Values estimated by a neural network for known or invented materials (not calculations):

Ca$_{8}$Cr$_{2}$RuN$_{8}$ (space group P-31m, #162), (0001) face by ML-DFT-LDA → work function Φ 2.99 eV